Estimated by a model fitted to DFT

Crystal; Space group; Case; Functional; Result
GeO2; -; interstitial Co atom with charge +3, α-quartz; ML-estimated r2SCAN; migration barrier 0.62 eV
SiC; F-43m; +2 state of vacancy-assisted W on Si sites (with V_Si), 3C; ML-predicted r2SCAN; migration enthalpy 5.9 eV
CaF2; -; Ga_int in the +1 charge state, fluorite-type; ML-estimated r2SCAN; energy barrier for diffusion (excluding formation) 1.17 eV
ZnTe; F-43m; interstitial molybdenum diffusion, zinc-blende, charge +2; estimated r2SCAN; migration barrier 1.04 eV
GaN; P63mc; migration of interstitial Fe, wurtzite, charge +3; estimated HSE06; migration energy 1.63 eV
BN; F-43m; vacancy-mediated Li diffusion, zinc-blende, on B's site, paired with a vacancy of B, charge -5; ML-estimated r2SCAN; migration energy 3.02 eV
Co; -; Co-site Si with an adjacent Co vacancy, hcp; ML-estimated r2SCAN; activation energy for migration 0.8 eV
CdTe; -; S substituting Te and migrating via a Te vacancy [+2], zinc-blende; surrogate HSE06; migration barrier 1.16 eV